These calculated values have been blurred a little, so none is exact

Compound & Case & Theory & Remark & Transition level above valence band (-4/-5) [eV] \\
\hline
ferroelectric orthorhombic HfO2 & Sr substituting for Hf next to Ta at a Hf site & approximate HSE06 & some electrons of Sr_Hf–Ta_Hf(-4) may be the host's own; some electrons of Sr_Hf–Ta_Hf(-5) may be the host's own; Sr_Hf–Ta_Hf(-5) may not be converged & 6.3 \\